These calculated values have been blurred a little, so none is exact

Task: estimate the approximate HSE06 result for the N_O-N_O pair in wurtzite ZnO.
Answer: binding energy, neutral complex from neutral partners 0.07 eV

Task: estimate the approximate HSE06 result for Ca on the Al sublattice and C at a site normally held by O side by side in alpha-Al2O3.
Answer: defect-pair binding energy for C_O(+2) + Ca_Al(-1) → C_O–Ca_Al(+1) 1.84 eV

Task: estimate the approximate HSE06 result for the nearest-neighbour pair of Sr on the Hf sublattice and La at a site normally held by Hf in monoclinic HfO2 (P21/c) (remark: the host may rearrange around La_Hf–Sr_Hf(0); the host may rearrange around Sr_Hf(0)).
Answer: binding energy in the neutral charge state 0.89 eV

Q: What does approximate HSE06 give for a complex of nitrogen on the oxygen site and scandium replacing a zirconium atom in m-ZrO2 (remark: N_O–Sc_Zr(0) is lower with its parts further apart)?
A: The neutral binding energy is 1.66 eV.

Task: estimate the approximate HSE06 result for the Y-on-Ti substitution and Y occupying one Ti site side by side in anatase TiO2 (I41/amd).
Answer: binding energy (positive if they attract) (Y_Ti(0) + Y_Ti(0) → Y_Ti–Y_Ti(0)) 0.02 eV

Task: estimate the approximate HSE06 result for the nearest-neighbour pair of one Ga atom in an interstitial position and substitutional Cd on the Ga site in wurtzite GaN.
Answer: binding energy for all-neutral constituents 3.88 eV

Q: What does approximate HSE06 give for a nearest-neighbor pair of a Li_i interstitial and Li in place of one Ga atom in monoclinic Ga2O3?
A: The E_B (neutral) is 3.52 eV.

Q: What does approximate HSE06 give for the first-neighbour pair formed by a single N atom replacing O and the O monovacancy in bixbyite In2O3?
A: The binding energy of the neutral pair is 1.55 eV.

Q: What does approximate HSE06 give for a single Hf atom replacing Al with substitutional Ti on the Al site as its nearest neighbour in wurtzite AlN (P63mc)?
A: The binding energy (positive if they attract) (Fermi level at the conduction band's bottom) is 1.11 eV.

Task: estimate the approximate HSE06 result for the Ga_Si-Co_i pair in c-Si.
Answer: pair binding energy (Ga_Si(-1) + Co_i(+1) → Ga_Si–Co_i(0)) 0.69 eV